Surrogate-model predictions for real and hypothetical materials (not simulated directly)

Formula; Symmetry; Functional; Remark; Result
RbBr (100) [Fm-3m] on top of Y₂SiO₅ (10-1) [C2/c]; -; ML-r2SCAN+rVV10 with HSE06 band edges; -; valence offset (film less substrate) 0.40 eV
ScAg₂AsSe₄; #164; ML-r2SCAN+rVV10; -; predicted band gap 0.46 eV
SiTaLaOx glass (Si:Ta:La = 63:21:16); -; ML-r²SCAN; a learned potential made the glass; formation energy -3.05 eV/atom
AcOsSb₃; #57; ML-r²SCAN; -; formation energy -0.52 eV per atom